Estimates, from a fitted model

For each compound: ML-estimated elastic constant C44 [GPa]; ML-estimated bulk modulus K [gigapascals]; ML-estimated hardness [gigapascals]; ML-estimated volume per atom [Å³]
Ga0.75Bi0.25SbO4: 98 180 10 11.5
LaCu: 17.0 47 1.2 24
FeV2: 98 200 7.2 12.6
Cl3Na: 4.62 12 0.48 25
VGaPd2: 94 160 3.3 14.4
Tb2Zr2O7: 92 170 13 13.2
ordered GeTe0.6Se0.4: 19.4 40 1.4 25
BaNaF3: 28.7 55 1.0 15.6
HgS0.8O0.2 (F-43m): 17.2 61 0.71 23
LaNbIn: 35.1 67 3.2 26
Cu0.89Ni0.11: 81 150 3.5 11.7
Fe0.1Co0.9F2: 38.0 100 3.4 11.7
MnNiRh: 119 160 2.8 13.0
Ba3Na6Eu4Ru4O20: 47.1 90 6.6 13.9
F: 1.66 4.0 0.52 15.2
Nb3Hg: 33.3 170 4.1 18.2
SiCu2: 60 130 6.3 12.8
K2NaBiCl6: 9.6 19 0.64 29
Ge0.6Hf0.4O2: 85 230 13 10.4
H9Ho2Y: 46.0 80 6.4 9.6
Pb3MgTa2O9: 76 110 6.1 13.4
Mg6Ni15.36Cu0.64Si7: 86 150 7.4 12.4
ZrFe2In: 78 130 6.7 16.0
Mn2.85Sn1.15: 48.2 63 3.4 16.2
Na4(SO4)Se: 17.9 32 1.7 15.7
Ni0.98In0.02H2O2: 33.8 57 3.4 7.8
Mo0.6S0.4O2: 13.5 29 3.6 14.8
Au6Mn23: 98 100 3.6 14.8
BaNaH3: 21.3 27 1.7 16.2
LiClO3: 13.4 27 1.6 12.7
F5K3Mg: 18.0 40 1.0 15.9
ZnH0.05F1.95 (P42/mnm, tetragonal): 37.5 100 2.9 11.4